Approximate values from a learned model for possibly hypothetical materials (not simulated directly)

ML-HSE06 predicts that the (0001) face of PuLi3Se3 (space group No. 148) (from the bulk band edges) has a VBM depth below vacuum of 4.57 eV.

ML-HSE06 gives the (201) face of B2S3 (space group No. 12) (from the bulk band edges) a VBM depth below vacuum of 6.64 eV.

ML-r²SCAN gives the (001) surface of BaMg2N2 (space group Pnma) (from the bulk band edges) a VBM depth below vacuum of 2.41 eV.

ML-HSE06 predicts that the (100) face of Al4Se3 (space group No. 58) (from the bulk band edges) has a VBM depth below vacuum of 5.04 eV.

ML-HSE06 predicts that the (100) surface of GaTaO4 (space group Pnna) (from the bulk band edges) has a VBM depth below vacuum of 8.83 eV.

ML-r²SCAN predicts that the (001) face of C4H10N4O2 (space group No. 2) (from the bulk band edges) has a VBM depth below vacuum of 5.90 eV.

ML-r²SCAN gives the (001) face of CaNa2P2O7 (space group No. 2) (from the bulk band edges) a VBM depth below vacuum of 6.85 eV.

ML-HSE06 predicts that the (010) face of Rb2Fe(H2P2O7)2·2H2O (space group No. 2) (from the bulk band edges) has a VBM depth below vacuum of 5.35 eV.

ML-HSE06 gives the (010) face of Nb5Ti3Al3Li4O25 (space group No. 8) (from the bulk band edges) a VBM depth below vacuum of 8.04 eV.

ML-r2SCAN+U gives the (001) surface of CoMn(NbO4)2 (space group P21/m) (from the bulk band edges) a VBM depth below vacuum of 7.20 eV.

ML-r²SCAN predicts that the (010) face of Ca2SiO4 (space group No. 14) (from the bulk band edges) has a VBM depth below vacuum of 5.51 eV.

ML-r2SCAN+rVV10 gives the (211) surface of Ge2TeS3 (space group I-4) (from the bulk band edges) a VBM depth below vacuum of 6.16 eV.

ML-HSE06 predicts that the (110) face of YKO2 (space group No. 15) (from the bulk band edges) has a VBM depth below vacuum of 4.27 eV.

ML-HSE06 predicts that the (10-10) face of Ti2TaGa3Mg3O14 (space group No. 150) (from the bulk band edges) has a VBM depth below vacuum of 8.84 eV.

ML-r²SCAN gives the (301) surface of BaZrSiO5 (space group C2/c) (from the bulk band edges) a VBM depth below vacuum of 6.68 eV.

ML-HSE06 gives the (100) face of In2Ba4Br3F11 (space group No. 4) (from the bulk band edges) a VBM depth below vacuum of 7.29 eV.

ML-HSE06 predicts that the (31-1) face of Zn3CuB6O13 (space group No. 8) (from the bulk band edges) has a VBM depth below vacuum of 8.19 eV.

ML-HSE06 gives the (11-3) face of Li4H7N5 (space group No. 15) (from the bulk band edges) a VBM depth below vacuum of 4.93 eV.

ML-HSE06 gives the (0001) face of W2BaO6 (space group No. 162) (from the bulk band edges) a VBM depth below vacuum of 2.41 eV.

ML-HSE06 predicts that the (10-11) face of Ca3NCl3 (space group No. 194) (from the bulk band edges) has a VBM depth below vacuum of 5.04 eV.

ML-r²SCAN predicts that the (10-14) face of BaTh4P6O24 (space group No. 148) (from the bulk band edges) has a VBM depth below vacuum of 7.31 eV.

ML-r2SCAN+rVV10 gives the (010) face of Li5GeP3 (space group No. 14) (from the bulk band edges) a VBM depth below vacuum of 4.19 eV.

ML-r²SCAN gives the (110) face of IrCaFe2O6 (space group No. 225) (from the bulk band edges) a VBM depth below vacuum of 5.22 eV.

ML-r²SCAN predicts that the (001) surface of CaLa2MgP2O10 (space group P-1) (from the bulk band edges) has a VBM depth below vacuum of 6.36 eV.